| Formula | Space group | Theory | Interband ε2 (3 eV) |
|---|---|---|---|
| monoclinic intermetallic Au$_{8}$Ir$_{2}$Ga | C2/m | ML-r²SCAN | 12 |
| triclinic tantalum titanium niobium nitride Ta$_{3}$TiNbN$_{6}$ | P$\bar{1}$ | ML-r²SCAN | 7.1 |
| La3Ir2Sn4 | I4/m | ML-r²SCAN | 14 |
| tetragonal intermetallic CrRu$_{2}$Mg | P4/mmm | ML-r²SCAN | 22 |
| trigonal calcium zirconium palladium phosphide CaZrPd$_{2}$P$_{2}$ | P$\bar{3}$m1 | ML-r²SCAN | 11 |
| NdHf₁₈C₂N₁₅ | C2/m | ML-r²SCAN | 4.8 |
| ZnMn2Ir3 | P4/mmm | ML-r²SCAN | 19 |
| cubic intermetallic Ag$_{2}$IrGa | Fm$\bar{3}$m | ML-r²SCAN | 10 |
| tetragonal nickel palladium zinc silicide Ni$_{2}$PdZn$_{4}$Si$_{3}$ | P$\bar{4}$m2 | ML-r²SCAN | 15 |
| ZnGa5Ge4 | I4 | ML-r²SCAN | 22 |
| trigonal YFe$_{7}$Ni$_{3}$P$_{2}$Pd$_{2}$ | P$\bar{3}$m1 | ML-r²SCAN | 13 |
| S4TiPt5 | P4/mmm | ML-r²SCAN | 13 |
| tetragonal Hf$_{4}$Nb$_{2}$B$_{6}$Mo$_{3}$ | P$\bar{4}$2m | ML-r²SCAN | 18 |
| tetragonal calcium niobium platinum phosphide Ca$_{2}$NbPt$_{7}$P$_{3}$ | I$\bar{4}$m2 | ML-r²SCAN | 14 |
| trigonal barium bismuth niobium oxide Ba$_{3}$Bi$_{2}$NbO$_{9}$ | P$\bar{3}$m1 | ML-r²SCAN | 2.2 |
| monoclinic Sc$_{3}$CO$_{3}$ | P2$_{1}$/m | ML-r²SCAN | 3.2 |
| Sr2Pd4Bi3Zn | P-4m2 | ML-r2SCAN+rVV10 | 7.2 |
| tetragonal yttrium zinc silicide Y$_{3}$ZnSi$_{2}$ | P4/mmm | ML-r²SCAN | 13 |
| Ge6As3P2Te | C2/m | ML-r2SCAN+rVV10 | 17 |
| orthorhombic intermetallic Ca$_{5}$Ta | Cmmm | ML-r²SCAN | 3.7 |
| orthorhombic intermetallic Sc$_{3}$HfBi$_{4}$ | Cmmm | ML-r2SCAN+rVV10 | 15 |
| tetragonal VLa$_{2}$NF | I$\bar{4}$m2 | ML-r²SCAN | 7.5 |
| CaPdZn2 | Pnma | ML-r²SCAN | 8 |
| trigonal Sn$_{6}$Ga$_{6}$La$_{10}$Ba$_{6}$N$_{9}$ | P$\bar{3}$1m | ML-r²SCAN | 11 |